Surrogate-model predictions

formula; case; method; binding energy of the neutral pair [eV]
4H-SiC; first-neighbour pair formed by substitutional Al on the Si site and the Cu interstitial; estimated HSE06; 3.41